Values estimated by a neural network for known or invented materials

We ran ML-r²SCAN on Fe and Si on each other's sites in orthorhombic iron disilicide (charge: 0) and found that its energy to exchange two nearby atoms is 3.94 eV. We ran ML-r²SCAN on Cu2 Y5 Zn1 in I4/mcm, No. 140 and found that its estimated band gap is 0.00 eV. We ran ML-PBEsol on Ge2 Ir3 in R-3m, No. 166 and found that its phonon-limited resistivity at 300 K is 12.5 μΩ cm. We ran ML-r²SCAN on Cl9 Se5 Te1 in P2_12_12, No. 18 and found that its estimated band gap is 1.03 eV.